Estimates for ideal, clean interfaces

Pt(111) on NbB(010) (CrB structure) by surrogate r²SCAN+rVV10 (remark: this method has passed no lab check, and failed one on pairs that react) → work of separation 5.46 J/m^2
orthorhombic PtSi(100)/orthorhombic CoGe$_{2}$(110) by surrogate r²SCAN+rVV10 → work of separation 3.28 J/m^2